Approximate values from a learned model for known or invented materials (not simulated directly).

| Formula | Space group | System | Theory | Remark | Result |
|---|---|---|---|---|---|
| orthorhombic Cd2Te3Zn | Cmc2_1, #36 | Te_i defect, growth conditions most conducive to defect formation | ML-r2SCAN+rVV10 with HSE06 band edges | further charges may be stable | ΔH_f (E_F = E_VBM + E_g/2) 1.78 eV |
| tetragonal Ge2SiSn | I-42d, #122 | Al_i defect | an ML model of the study of a defect (r2SCAN, against HSE06's band edges) | further charges may be stable | formation energy of the defect with the Fermi level at mid-gap, under growth conditions that favour it 3.18 eV |
| orthorhombic BiGaS3 | Pnma, #62 | V_Bi defect, growth conditions most conducive to defect formation | ML-r2SCAN+rVV10 with HSE06 band edges | further charges may be stable | ΔH_f (E_F = E_VBM + E_g/2) 1.51 eV |
| orthorhombic copper germanium sulphide | Cmc2_1, #36 | V_Ge defect, growth conditions most conducive to defect formation | ML-r2SCAN with HSE06 band edges | further charges may be stable | ΔH_f (E_F = E_VBM + E_g/2) 2.41 eV |
| Sb2Te2S | R-3m | S on Sb's site, in the growth that favours it most | ML-r2SCAN+rVV10 with HSE06 band edges | further charges may be stable | ΔH_f (E_F = E_VBM + E_g/2) 1.31 eV |
| rhombohedral yttrium aluminium borate | R32, #155 | F_O defect, growth conditions most conducive to defect formation | ML-r2SCAN with HSE06 band edges | further charges may be stable | ΔH_f (E_F = E_VBM + E_g/2) 0.89 eV |
| rhombohedral Al3O6Sc | R3, #146 | H_i defect | an ML model of the study of a defect (r2SCAN, against HSE06's band edges) | further charges may be stable | formation energy of the defect with the Fermi level at mid-gap, under growth conditions that favour it 1.74 eV |
| orthorhombic Cd4SSe3 | Pmn2_1, #31 | Na_Cd defect | an ML model of the study of a defect (r2SCAN+rVV10, against HSE06's band edges, with one trapped carrier's self-interaction removed) | further charges may be stable | formation energy of the defect with the Fermi level at mid-gap, under growth conditions that favour it 0.68 eV |
| tetragonal Ca2Ge7O16 | P-4b2, #117 | N_O defect, growth conditions most conducive to defect formation | ML-r2SCAN with HSE06 band edges | further charges may be stable | ΔH_f (E_F = E_VBM + E_g/2) 2.73 eV |
| tetragonal Al3As2LiTe2 | P-4m2, #115 | Gd_Li defect | an ML model of the study of a defect (r2SCAN, against HSE06's band edges) | further charges may be stable | formation energy of the defect with the Fermi level at mid-gap, under growth conditions that favour it 1.61 eV |
| rhombohedral AsSiTe3 | R-3, #148 | N_Te defect, growth conditions most conducive to defect formation | ML-r2SCAN+rVV10 with HSE06 band edges | further charges may be stable | ΔH_f (E_F = E_VBM + E_g/2) 2.87 eV |
| cubic Cd3HgTe4 | P-43m, #215 | In_Cd defect, growth conditions most conducive to defect formation | ML-r2SCAN+rVV10 with HSE06 band edges | further charges may be stable | ΔH_f (E_F = E_VBM + E_g/2) -0.04 eV |
| trigonal FeNbO6Sn | P-31c, #163 | V_O defect, growth conditions most conducive to defect formation | ML-r2SCAN with HSE06 band edges | further charges may be stable | ΔH_f (E_F = E_VBM + E_g/2) 0.25 eV |
| orthorhombic BrO4Y3 | Cmcm, #63 | Sr_Y defect, growth conditions most conducive to defect formation | ML-r2SCAN with HSE06 band edges | further charges may be stable | ΔH_f (E_F = E_VBM + E_g/2) 0.54 eV |
| orthorhombic LS2 | Ccc2, #37 | V_O defect, growth conditions most conducive to defect formation | ML-r2SCAN+rVV10 with HSE06 band edges | further charges may be stable | ΔH_f (E_F = E_VBM + E_g/2) 1.10 eV |
| triclinic Ag3Fe3Ga2S8Se | P-1, #2 | Ga_Ag defect, growth conditions most conducive to defect formation | ML-r2SCAN+rVV10 with HSE06 band edges | further charges may be stable | ΔH_f (E_F = E_VBM + E_g/2) 1.24 eV |